monoclinic dysprosium disilicate (C2/m) by ML-DFT-r2SCAN => dimensionless Fröhlich coupling strength for electrons 2.23
triclinic Mn<sub>2</sub>TaSr<sub>9</sub>P<sub>18</sub> (P-1) by ML-r2SCAN+rVV10 => volume per atom 22.8 A^3/atom
MoZnGa4 (P6/mmm) by ML-DFT-r2SCAN => Q<sub>LSP</sub> (−ε′/ε″) at 633 nm 0.02
tetragonal Pt<sub>9</sub>Hf<sub>2</sub>Mg (P4/mmm) by ML-DFT-r2SCAN => solar absorptance α<sub>s</sub> (opaque) 43.4 %
orthorhombic ZnO<sub>2</sub>F (C222<sub>1</sub>), T = 300 K by ML-r2SCAN+rVV10 => c-axis lattice thermal conductivity 3.24 W/(m K)
triclinic lithium uranyl phosphate (P-1) by ML-DFT-r2SCAN => universal anisotropy factor A<sub>U</sub> 3.2
CuAu(101) on ZrSi(210) (FeB structure) by ML-r2SCAN+rVV10 => separation between the metal and substrate slabs 1.81 Å
V2Ga2Si (I-43m) by ML-DFT-r2SCAN => minimum Drude plasma frequency over polarization directions 1.94 eV